# Estimates from a network trained on simulations for possibly hypothetical materials (not first-principles results)

With ML-r2SCAN+U+rVV10, we obtain for RbYVBr6 (space group P-31c) a predicted direct gap Eg^dir of 3.22 eV. Calculations on the ErAu2/3C-SiC(100) interface with ML-r2SCAN with HSE06 band edges (remark: this method failed a lab check; 4f levels left out) yield a p-type Schottky barrier of 1.65 eV. With ML-HSE06 hybrid DFT, we obtain for interstitial H in ZrNCl (space group Pmmn) (remark: further charges may be stable) a donor level (+1/0) below Ec of 0.37 eV. Calculations on the Y-Co-Ru-Al compound Y2CoRuAl (space group Imm2, #44) with ML-r2SCAN meta-GGA yield a density of states at the Fermi energy of 0.618 per eV per atom.